Surrogate-model predictions for possibly hypothetical materials (not calculations):

When 1L-PdSe2/NbN(100) is calculated with ML-r²SCAN+rVV10 with HSE06 band edges (remark: this method failed a lab check), the n-type Schottky barrier is 0.85 eV.